Properties predicted by machine learning for real and hypothetical materials (not first-principles results).

At the ML-r²SCAN+rVV10 with HSE06 band edges level, monolayer WSSe (S side down) on PtTe2 (remark: this method failed a lab check) shows a Schottky barrier height for electrons of 0.44 eV.

According to ML-r²SCAN+rVV10 with HSE06 band edges, the Cr (100)–single-layer SnSe2 interface (remark: this method failed a lab check) has a Schottky barrier height for electrons of 0.36 eV.

At the ML-r²SCAN+rVV10 with HSE06 band edges level, the Os (0001)–single-layer BiOCl interface (remark: this method failed a lab check) shows a Schottky barrier height for electrons of -0.11 eV.

According to ML-r²SCAN+rVV10 with HSE06 band edges, monolayer PtS2 on Al(100) (remark: this method failed a lab check) has a Schottky barrier height for electrons of 1.09 eV.

At the ML-r²SCAN+rVV10 with HSE06 band edges level, monolayer h-BN on NiAl(110) (remark: this method failed a lab check) shows a Schottky barrier height for electrons of 3.43 eV.

At the ML-r²SCAN+rVV10 with HSE06 band edges level, the W (110)–single-layer arsenene interface (remark: this method failed a lab check) shows a Schottky barrier height for electrons of 0.88 eV.

At the ML-r²SCAN+rVV10 with HSE06 band edges level, the Ag (100)–single-layer ZrSe3 interface (remark: this method failed a lab check) shows a Schottky barrier height for electrons of 0.33 eV.

At the ML-r²SCAN+rVV10 with HSE06 band edges level, the VTe2–single-layer BiOCl interface (remark: this method failed a lab check) shows a Schottky barrier height for electrons of 0.18 eV.

At the ML-r²SCAN+rVV10 with HSE06 band edges level, the W (110)–single-layer SnO interface (remark: this method failed a lab check) shows a Schottky barrier height for electrons of 1.75 eV.

According to ML-r²SCAN+rVV10 with HSE06 band edges, monolayer MoTe2 on VS2 (remark: this method failed a lab check) has a Schottky barrier height for electrons of 1.30 eV.

According to ML-r²SCAN+rVV10 with HSE06 band edges, monolayer antimonene on Ga(010) (remark: this method failed a lab check) has a Schottky barrier height for electrons of 0.78 eV.

According to ML-r²SCAN+rVV10 with HSE06 band edges, the V (110)–single-layer PtTe2 interface (remark: this method failed a lab check) has a Schottky barrier height for electrons of 1.06 eV.

According to ML-r²SCAN+rVV10 with HSE06 band edges, the Fe (110)–single-layer MoS2 interface (remark: this method failed a lab check) has a Schottky barrier height for electrons of 0.76 eV.

At the ML-r²SCAN+rVV10 with HSE06 band edges level, the Au (111)–single-layer SnS2 interface (remark: this method failed a lab check) shows a Schottky barrier height for electrons of 0.17 eV.

At the ML-r²SCAN+rVV10 with HSE06 band edges level, monolayer BiOCl on Ti3C2Cl2 (remark: this method failed a lab check) shows a Schottky barrier height for electrons of -0.02 eV.

According to ML-r²SCAN+rVV10 with HSE06 band edges, the Mo (111)–single-layer SnSe interface (remark: this method failed a lab check) has a Schottky barrier height for electrons of 0.62 eV.